Machine-learning estimates, not calculations

- orthorhombic InS(101)/hexagonal K3Sb(0001) interface: ML-r²SCAN+rVV10 interfacial work of separation 0.9 J m-2
- cubic YB12(111)/cubic ThTe(111) interface: ML-r²SCAN+rVV10 interfacial work of separation 4.03 J m-2
- Fm-3m NiSi2(111) on R-3m Al4C3(0001): ML-r²SCAN+rVV10 (remark: this method failed a lab check: work of separation) interfacial work of separation 0.98 J m-2
- tetragonal ZnAl2Se4(100)/orthorhombic ZnSb(100) interface: ML-r²SCAN+rVV10 interfacial work of separation 0.3 J m-2
- cubic CoSi(111)/monoclinic V2O5(001) interface: ML-r²SCAN+rVV10 (remark: this method failed a lab check: work of separation) interfacial work of separation 1.71 J m-2
- cubic TbZn(100)/monoclinic TaTe2(20-1) interface: ML-r²SCAN+rVV10 interfacial work of separation 1.98 J m-2
- orthorhombic HfGe2(010)/tetragonal CaMoO4(101) interface: ML-r²SCAN+rVV10 (remark: this method failed a lab check: work of separation) interfacial work of separation 0.94 J m-2
- cubic Rh(111)/trigonal ZrS2(0001) interface: ML-r²SCAN+rVV10 (remark: this method failed a lab check: work of separation) interfacial work of separation 1.57 J m-2